crystal; theory; remark; tensile modulus [GPa]
a-Si–Zr–O–N (30.9 at.% Si, 5.5 at.% Zr, 45.2 at.% O and 18.4 at.% N); ML-r2SCAN+rVV10; a learned potential made the glass; 112
amorphous Hf65Zr15Si11Ni9 oxide; ML-r2SCAN+rVV10; a learned potential made the glass; 136